formula & space group & theory & plasma frequency [eV] \\
\hline
cubic Al$_{2}$NiZr$_{3}$Sb & Fd$\bar{3}$m & ML-r2SCAN meta-GGA & 1.6 \\
cubic Rh$_{14}$Sn$_{8}$CuFe$_{7}$Ta$_{2}$ & Fm$\bar{3}$m & ML-r2SCAN meta-GGA & 3.1 \\